Approximate values from a learned model for materials that may not exist (not calculations):

## cubic BAs(111)B on a monoclinic As2S3(010) substrate
ML-r²SCAN+rVV10 results
interface dipole: 0.42 eV

## cubic PbSe(111) on a β-Lu2Si2O7(110) substrate
ML-r²SCAN+rVV10 results
interface dipole: -0.30 eV

## cubic Mg2Ge(110) on a cubic GaP(110) substrate
ML-r²SCAN+rVV10 results
interface dipole: -0.90 eV

## I41/amd TaBO4(100) on Fm-3m ZrO2(111)
ML-r²SCAN+rVV10 results
interface dipole: 1.08 eV

## P63/mmc Co(0001) on C2/m As2Te3(001)
ML-r²SCAN+rVV10 results
interface dipole: 0.76 eV

## orthorhombic Si2N2O(100) on a monoclinic ZnV2O6(10-1) substrate
ML-r²SCAN+rVV10 results
interface dipole: 2.82 eV

## tetragonal KrF2(112) on a trigonal Nd2O2Se(01-11) substrate
ML-r²SCAN+rVV10 results
interface dipole: 2.19 eV

## bcc Na(110) on a cubic SrTiO3(100) substrate
ML-r²SCAN+rVV10 results
interface dipole: -0.90 eV

## cubic PbSe(110) on a monoclinic HfO2(10-1) substrate
ML-r²SCAN+rVV10 results
interface dipole: -0.06 eV

## F-43m GaAs(110) on P-3m1 SrMg2As2(0001), fit 2
ML-r²SCAN+rVV10 results
interface dipole: 1.08 eV

## rock-salt KF(100) on a stannite Cu2CdGeTe4(001) substrate
ML-r²SCAN+rVV10 results
interface dipole: -1.62 eV

## Pm-3n V3Sn(100) on P63mc BeO(10-10)
ML-r²SCAN+rVV10 results
interface dipole: 0.41 eV